Estimates, from a fitted model

Columns: ML-estimated formation enthalpy [eV/atom]; ML-estimated volume per atom [Å³]; ML-estimated Young's modulus [GPa]
IrF4 is -1.5 12.98 42.6
MoO<sub>5</sub> is -1.2 15.36 28.6
Ir<sub>0.66</sub>Sn<sub>0.34</sub>O<sub>2</sub> is -1.2 11.10 246
Fe<sub>2</sub>IrO<sub>4</sub> is -1.3 10.80 160
Ru<sub>7</sub>O is -0.18 13.17 398
Sb<sub>2</sub>S is -0.18 26.7 48.1
ZnWH6O7 is -1.4 9.57 49.2
Pd<sub>2</sub>Mn<sub>3</sub> is -0.31 14.97 151
ZrBr<sub>4</sub> is -1.6 33.3 16.0
Nd<sub>2</sub>S<sub>3</sub>Br<sub>6</sub> is -1.5 29.9 23.9
CeKCl<sub>4</sub> is -2.6 28.6 30.3
CdHFO is -1.7 11.27 63
VH<sub>3</sub>O (P2<sub>1</sub>2<sub>1</sub>2<sub>1</sub>, No. 19) is -0.8 7.59 92
Eu<sub>2</sub>SeI<sub>6</sub> is -1.3 39.2 21.4
ScHO is -2.5 10.28 182
AlK<sub>3</sub>N<sub>2</sub> is -0.50 19.30 48.3
KH<sub>2</sub>BrO is -1.4 17.98 21.2
Ti<sub>3</sub>Cl<sub>11</sub> is -1.8 29.0 13.1
La<sub>3</sub>CsF<sub>10</sub> is -4.3 16.35 77
EuYO<sub>3</sub> is -3.7 14.49 178
Pd<sub>4</sub>Sc<sub>3</sub> is -0.9 17.30 103
Ag(Mo3O4)2 (R-3) is -1.6 11.87 135
AuOsRbK<sub>2</sub>Br<sub>10</sub> is -1.0 32.6 14.4
FeTiNi<sub>2</sub> is -0.31 12.21 188